A fitted model's guesses for materials that may not exist (not first-principles results):

[ML-r2SCAN+rVV10] amorphous Sb20Si20Te50Se10 (remark: a learned potential made the glass): E = 18 GPa